A fitted model's guesses for known or invented materials (not simulated directly):

ML-r2SCAN with HSE06 band edges predicts that nickel substituting for magnesium (Ni_{Mg}) in MgK2H4 [I4/mmm] (remark: further charges may be stable) has a charge-state transition level (0/−) referenced to the VBM of 3.5 eV. ML-r2SCAN with HSE06 band edges gives aluminum substituting for tin (Al_{Sn}) in SnBeAg2S4 [I-4] (remark: further charges may be stable) a charge-state transition level (0/−) referenced to the VBM of 0.1 eV. ML-r2SCAN with HSE06 band edges gives Zn on Sc's site in Au3ScO6 [P-1] (remark: further charges may be stable) a charge-state transition level (0/−) referenced to the VBM of 0.5 eV. ML-r2SCAN with HSE06 band edges gives fluorine substituting for oxygen (F_{O}) in Li3SbO3 [I-43m] (remark: further charges may be stable) a charge-state transition level (0/−) referenced to the VBM of 3.1 eV. ML-HSE06 gives lanthanum substituting for thorium (La_{Th}) in ZrTh3Hf6Po2O24 [Cm] (remark: further charges may be stable) a charge-state transition level (0/−) referenced to the VBM of 0.6 eV. ML-r2SCAN+rVV10 with HSE06 band edges gives a phosphorus-site vacancy (V_{P}) in AlIn7P8 [F-43m] (remark: further charges may be stable) a charge-state transition level (0/−) referenced to the VBM of 1.2 eV. ML-r2SCAN with HSE06 band edges predicts that antimony substituting for germanium (Sb_{Ge}) in NiLi2GeSe4 [I-4] (remark: further charges may be stable) has a charge-state transition level (0/−) referenced to the VBM of 1.5 eV. ML-r2SCAN with HSE06 band edges gives lithium substituting for zinc (Li_{Zn}) in ZnYAsO [P4/nmm] (remark: further charges may be stable) a charge-state transition level (0/−) referenced to the VBM of 0.0 eV. ML-DD-RSH-CAM gives yttrium substituting for thorium (Y_{Th}) in ThOSe [P4/nmm] (remark: further charges may be stable) a charge-state transition level (0/−) referenced to the VBM of 0.0 eV. ML-r2SCAN with HSE06 band edges gives a native zirconium interstitial (Zr_{i}) in Zr2CuO5 [P-1] (remark: further charges may be stable) a charge-state transition level (0/−) referenced to the VBM of 2.7 eV. ML-r2SCAN with HSE06 band edges gives carbon substituting for oxygen (C_{O}) in Cu2SrO2 [I41/amd] (remark: further charges may be stable) a charge-state transition level (0/−) referenced to the VBM of 2.0 eV. ML-HSE06 gives gallium substituting for silicon (Ga_{Si}) in Ru2Si3 [Pbcn] (remark: further charges may be stable) a charge-state transition level (0/−) referenced to the VBM of 0.0 eV.